Machine-learning estimates, not calculations

surrogate r2SCAN+rVV10 gives In2Si2O7 (110) covered by Zr (10-10) (remark: this method failed a lab check: work of separation) a work of separation of 3.23 J/m².
surrogate r2SCAN+rVV10 gives MgB4 (100) covered by cubic GeTe (111) a work of separation of 0.89 J/m².
surrogate r2SCAN+rVV10 predicts that trigonal La2O3 (0001) covered by PrH2 (111) (remark: this method failed a lab check: work of separation) has a work of separation of 1.68 J/m².
surrogate r2SCAN+rVV10 predicts that Y2C3 (110) covered by Hf3Si2 (100) has a work of separation of 3.51 J/m².